Values estimated by a neural network for known or invented materials (not calculations)

| Compound | Space group | Case | Theory | Specific surface energy [J m⁻²] |
|---|---|---|---|---|
| ZrHf13N16 | P4/mmm | (110) surface | ML-r2SCAN | 1.58 |
| (001) SrTe₂O₅ surface | P1 | - | ML-r2SCAN | 0.32 |
| (011) Pr₈O₁₁ surface | Cc | - | ML-PBEsol | 0.94 |
| (100) Zn₂AlTe₂N surface | Cmc2₁ | - | ML-r2SCAN+rVV10 | 0.42 |
| Ge3Si | I-42d | (116) surface | ML-r2SCAN | 1.26 |
| (0001) TiBi surface | P6₃/mmc | - | ML-r2SCAN | 0.95 |
| (51-1) PtSc₂S₄ surface | C2/m | - | ML-r2SCAN | 0.49 |
| (130) Ta₂NbSb₂ surface | Cmmm | - | ML-r2SCAN | 1.06 |
| LiPrHg10Se4S8 | P1 | (01-1) surface | ML-r2SCAN+rVV10 | 0.38 |
| (0001) Li₂Br surface | P6₃/mmc | - | ML-r2SCAN | 0.15 |
| (10-1) CoPdAs₄ surface | P2/m | - | ML-r2SCAN | 0.94 |
| (10-1) SbN₃Te₆ surface | P2₁/m | - | ML-r2SCAN+rVV10 | 0.20 |
| Sc8Co | I4/mmm | (101) surface | ML-r2SCAN | 1.21 |
| (0001) Ag₂Sn₄Bi₃As₃ surface | P-3 | - | ML-r2SCAN+rVV10 | 0.40 |
| (10-2) Li₂NiW₂O₈ surface | P-1 | - | ML-r2SCAN+U | 0.74 |
| Ga3NiZn2 | P-3m1 | (0001) surface | ML-r2SCAN+rVV10 | 0.85 |
| (331) TiW₂Co surface | Fm-3m | - | ML-r2SCAN | 2.68 |
| (101) BaAu₂GeSe₄ surface | P422 | - | ML-r2SCAN | 0.30 |
| (110) RaHfO₃ surface | Pbcm | - | ML-r2SCAN | 1.12 |
| (10-1) Li₂CuSrS₄ surface | P-1 | - | ML-r2SCAN | 0.35 |
| (331) NaInSi surface | F-43m | - | ML-r2SCAN | 0.57 |
| (0001) NiTiTeO₆ surface | P312 | - | ML-r2SCAN+U | 0.85 |
| (310) La₄O₄S₃ surface | P4/m | - | ML-r2SCAN+U | 0.73 |
| (20-1) HgCd₃Sb₄O₁₄ surface | C2/m | - | ML-r2SCAN | 1.21 |